Learned estimates of DFT results for possibly hypothetical materials (not simulated directly)

ML-r²SCAN run on Ba21V6O26 in Imm2 finished: K0 = 74 GPa
ML-r²SCAN run on orthorhombic Mn₄NbCo₄Hg in Fmmm finished: K0 = 130 GPa